Estimated by a model fitted to DFT

| Compound | Method | Remark | W_sep [J/m2] |
|---|---|---|---|
| α-Ga(111) grown on hexagonal WC(10-10) | surrogate r2SCAN+rVV10 | - | 2.42 |
| TaN(10-10) (P-6m2) grown on ilmenite-type CaSnO3(01-12) | surrogate r2SCAN+rVV10 | this method failed a lab check: work of separation | 1.56 |
| tetragonal Hf3Si2(100) grown on rhombohedral BaTiF6(10-10) | surrogate r2SCAN+rVV10 | this method failed a lab check: work of separation | 1.51 |
| Cu(001)/YPO4(100) stack | surrogate r2SCAN+rVV10 | this method failed a lab check: a work of adhesion's change between two substrates | 0.83 |
| Cmce BaSiN2(010) on P-43m Cu3NbSe4(110) | surrogate r2SCAN+rVV10 | - | 0.99 |
| orthorhombic PbZrO3(001) grown on orthorhombic BaTiO3(010) | surrogate r2SCAN+rVV10 | - | 1.28 |
| cubic LaPb3(111) grown on hexagonal MoSe2(0001) | surrogate r2SCAN+rVV10 | this method failed a lab check: work of separation | 0.44 |
| Pnma Ir2Si(001) on Cmc21 Rb2S3(100) | surrogate r2SCAN+rVV10 | this method failed a lab check: work of separation | 1.51 |
| CsCl-type YbIn(111) grown on trigonal Ni2In3(10-10) | surrogate r2SCAN+rVV10 | - | 2.46 |
| hexagonal Ti2AlC(0001) grown on tetragonal MgSiAs2(100) | surrogate r2SCAN+rVV10 | this method failed a lab check: work of separation | 3.47 |
| I41/amd WB(112) on Pnma ZrGe(010) | surrogate r2SCAN+rVV10 | - | 3.16 |
| trigonal Ta2C(01-11) grown on tetragonal Nb5Ge3(211) | surrogate r2SCAN+rVV10 | - | 3.52 |
| hexagonal Ru(10-11) grown on trigonal Co2AlSi2(0001) | surrogate r2SCAN+rVV10 | - | 4.52 |
| hexagonal Ho(10-10) grown on tetragonal FePt(101) | surrogate r2SCAN+rVV10 | - | 3.76 |
| I4/mmm Pa(101) on I4/mcm V5Si3(101) | surrogate r2SCAN+rVV10 | - | 3.98 |
| Cmcm ScGe(010) on Fm-3m YH2(110) | surrogate r2SCAN+rVV10 | - | 1.8 |
| cubic ScSb(100) grown on rhombohedral Pt3Te4(0001) | surrogate r2SCAN+rVV10 | - | 0.46 |
| tetragonal Ti5Si4(001) grown on orthorhombic Ag2GeS3(100) | surrogate r2SCAN+rVV10 | this method failed a lab check: work of separation | 2.25 |
| Pnma CaSnO3(100) on Fm-3m SrF2(110) | surrogate r2SCAN+rVV10 | - | 1.01 |
| Im-3m V(100) on R-3m PtCoO2(11-20) | surrogate r2SCAN+rVV10 | - | 4.6 |
| cubic NbO(110) grown on marcasite-type NiSb2(110) | surrogate r2SCAN+rVV10 | - | 1.92 |
| cubic MgAu(110) grown on rutile IrO2(101) | surrogate r2SCAN+rVV10 | - | 2.6 |
| cubic Fe(110) grown on tetragonal Cr5B3(101) | surrogate r2SCAN+rVV10 | - | 5.41 |
| hexagonal Ho(10-10) grown on cubic LaNi2(100) | surrogate r2SCAN+rVV10 | - | 2.75 |
| trigonal ZrTe2(0001) grown on C15 YRh2(111) | surrogate r2SCAN+rVV10 | - | 1.73 |
| Mg(0001)/CeO2(110) stack | surrogate r2SCAN+rVV10 | this method failed a lab check: a work of adhesion's change between two substrates | 1.85 |
| CoAl(110)/SrF2(111) stack | surrogate r2SCAN+rVV10 | this method failed a lab check: a work of adhesion's change between two substrates | 0.44 |
| cubic Ag2O(110) grown on cubic ZnSe(110) | surrogate r2SCAN+rVV10 | - | 1.13 |
| Pmmn Cu3Sn(100) on P4/mbm Hf3Ge2(100) | surrogate r2SCAN+rVV10 | - | 2.83 |
| hexagonal Ru(0001) grown on monoclinic Sc2Si2O7(010) | surrogate r2SCAN+rVV10 | this method failed a lab check: work of separation | 1.13 |
| antifluorite Rh2P(100) grown on cubic Fe(110) | surrogate r2SCAN+rVV10 | - | 4.91 |
| Cmcm CaAg(001) on Fm-3m LaSe(100) | surrogate r2SCAN+rVV10 | - | 0.95 |